# Approximate values from a learned model (not first-principles results)

[ML-r2SCAN with HSE06's shift] a-Co0.19Te0.23S0.58 (remark: a learned potential made the glass; this method failed a lab check): estimated Tauc optical gap = 1.18 eV
[ML-r2SCAN with HSE06's shift] a-Si0.6Al0.25P0.15O1.95 (remark: a learned potential made the glass; this method failed a lab check): estimated Tauc optical gap = 7.11 eV